Estimated by a model fitted to DFT

4H-SiC in P63mc, Cl on C's site next to Cl on C's site by estimated hybrid DFT (HSE06) => binding energy (positive if they attract) (Cl_C(0) + Cl_C(+1) → Cl_C–Cl_C(+1)) 1.04 eV
cubic BAs in F-43m, Zr on B's site next to interstitial C by surrogate hybrid DFT (HSE06) => binding energy (positive if they attract) (Zr_B(+1) + C_i(0) → Zr_B–C_i(+1)) 0.53 eV